Estimates from a network trained on simulations for materials that may not exist.

| Compound | Space group | Case | Theory | Remark | (-/0) defect level above the top of the valence band [eV] |
|---|---|---|---|---|---|
| Ga11O15N | P1 | N_Ga center | ML-DFT-HSE06 | further charges may be stable | 2.73 |